Output of a DFT surrogate (not simulated directly):

crystal, method, remark, work of separation [J/m²]
Cu3Au (111) bonded to Ti-terminated Ti3AlC2 (0001) (312 MAX type), ML-r2SCAN+rVV10, this method failed a lab check, 4.11